Machine-learning estimates, not calculations

## rock-salt TbAs(100) grown on orthorhombic Sr3As4(110)
ML-r2SCAN+rVV10 results
remark: this method failed a lab check: work of separation
work of separation (WoS): 0.88 J/m2